Li8Mg4Ge4PTe15 (Cm), (001) face
functional: ML-r²SCAN
E_surf: 0.23 J/m2

Ga8Ni15SbTe15 (Immm), (110) face
functional: ML-r2SCAN+rVV10
E_surf: 0.65 J/m2